Machine-learning estimates for materials that may not exist:

ML-DFT (r2SCAN) gives ZrFeC2 in P4/mmm a density of 6.74 g/cm³.
ML-DFT (r2SCAN) gives CeRh6Ge4 in P-6m2 an elastic constant (C44) of 88.4 GPa.
ML-r²SCAN+rVV10 and r²SCAN gives Ca2As2S6 in Pc a largest harvesting figure of 1.23 GPa.
ML-DFT (r2SCAN) gives MnGa6CoSi3 in Pnnm, No. 58 a longitudinal sound speed of 5.46 km/s.
ML-r²SCAN+rVV10 shifted to the HSE06 gap gives Fr2RbTlBr6 in Fm-3m, No. 225 a predicted onset above band gap of 0.264 eV.
ML-DFT (r2SCAN) predicts that Sc5GeBi3 in Pmmn, No. 59 has a least unscreened plasma energy over polarisations of 1.44 eV.
ML-r²SCAN+rVV10 predicts that La6Sn3Te2Se in I4/m, No. 87 (remark: probably metallic, and in good metals electrons carry most of the heat) has a minimum lattice thermal conductivity of 0.436 W/(m K).
ML-DFT (r2SCAN) predicts that NZP-type KZr2(AsO4)3 has a mean longitudinal polar phonon of 63.2 meV.
ML-r²SCAN+U gives TbLuO3(100) surface in Pnma, No. 62 a filled surface states above valence top of 0.253 eV.
ML-r²SCAN+rVV10 with HSE06 band edges predicts that the Al_Be defect in Ag2BeSnSe4 in I-4, No. 82 (in the growth limit that most favours this defect) (remark: further charges may be stable) has a formation energy with Fermi level at valence band top (charge +1) of -0.48 eV.
ML-DFT (r2SCAN) predicts that Co4Ca3Ag in P4/mmm, No. 123 has a largest atomic moment of 1.85 μB.
ML-r²SCAN+rVV10 with HSE06 band edges gives the Vac_Al defect in AlSnTe2 in P2_1, No. 4 (remark: further charges may be stable) a transition level below conduction band (0/-1) of 0.95 eV.
ML-r²SCAN+rVV10 with HSE06 band edges predicts that CuAl(10-1) on a Ba5Sb4(001) substrate (remark: this method failed a lab check) has a hole barrier of 0.33 eV.
ML-r²SCAN+rVV10 gives a CuBSe2(101)/CaF2(110) stack an interface dipole of 1.38 eV.
ML-r²SCAN+rVV10 shifted to the HSE06 gap predicts that FrHS4O4F2 in Pbcm, No. 57 has a Abbe number of 31.8.
ML-r²SCAN+rVV10 predicts that an YPtSb(110)/Ba2ZrO4(001) stack has a shortest distance across of 2.16 Å.
ML-r²SCAN+rVV10 predicts that an AgIn5Se8(001)/Bi2GeO5(100) stack has an interface dipole of -0.01 eV.
ML-r²SCAN+rVV10 gives In2TeS2 in C2/m, No. 12 (T = 300 K) a frequency below which heat is carried (90%) of 103 cm-1.
ML-r²SCAN+rVV10 predicts that Er6Te2Se in C2/m, No. 12 has a bulk over shear modulus of 1.78.
ML-hybrid DFT (HSE06) gives Mg5MnO6 in C2/m an electronic polarisability of 11.7 Å³ per formula unit.
ML-DFT (r2SCAN) predicts that V8Ga2Al in C2/m has a lowest plasma frequency of 1.29 eV.
ML-DFT (r2SCAN) gives Sn2CuYF6 in P-1 a longitudinal sound speed of 3.05 km/s.
ML-r²SCAN with HSE06 band edges predicts that the Ni_V defect in Ca2V2O7 (calcium pyrovanadate) in C2/m, No. 12 (in the growth limit that most favours this defect) (remark: further charges may be stable) has a formation energy with Fermi level at valence band top (charge +2) of 1.51 eV.
ML-r²SCAN+U gives CsCr(SO4)2 in C2/m a density of 3.41 g/cm³.